# ML estimates (not first-principles results)

With an ML model of the study of a defect (r2SCAN, against HSE06's band edges, with one trapped carrier's self-interaction removed), we obtain for a fluorine substitutional on oxygen in K2SnO2 (P-1, #2) (remark: further charges may be stable) a formation energy of the defect with the Fermi level at mid-gap, under growth conditions that favour it of 1.00 eV.

With ML-hybrid DFT (HSE06), we obtain for Cs2CeHg2S5 (111) (P2/c, #13) (from the bulk band edges) an ionization energy of 5.38 eV.

Calculations on K4Cr4Te4Se3S (C2, #5) with ML-r2SCAN+rVV10 yield an elastic shear modulus of 20.6 GPa.

With ML-PBEsol+SOC, we obtain for NbIn2AgIr5 (R3, #146) a bulk resistivity at room temperature of 44.8 μΩ-cm.

Calculations on CaGdCuS3 (110) (Cmcm, #63) (from the bulk band edges) with ML-hybrid DFT (HSE06) yield an ionization energy of 5.63 eV.

Calculations on amorphous Fe57B24Sc19 with ML-DFT (r2SCAN) (remark: a learned potential made the glass) yield a formation energy per atom of -0.07 eV/atom.

With ML-RPBE, we obtain for Ba2IrAu3Sn4 (112) (P-4m2, #115) a ΔE_S (RPBE) of -1.06 eV.

Calculations on TiV6Mo2 (C2/m, #12) with ML-DFT (r2SCAN) yield an elastic shear modulus of 51 GPa.

Calculations on RhPt3ZnIn3 (0001) (R-3m, #166) with ML-RPBE yield a ΔE_H (RPBE) of -0.17 eV.

With ML-r2SCAN with HSE06 band edges, we obtain for a nitrogen substitutional on sulfur in CdS2 (Pa-3, #205) (remark: further charges may be stable) a charge-state transition level (−1/0) referenced to the VBM of 0.40 eV.

With ML-hybrid DFT (HSE06), we obtain for AuCrTe2 (R-3m, #166) a predicted E_gap of 0.33 eV.

With ML-r2SCAN+rVV10 with HSE06 band edges, we obtain for SrMoO4(001) on top of SiC(110) (F-43m) a ΔEv (SrMoO4 relative to SiC) of -3.07 eV.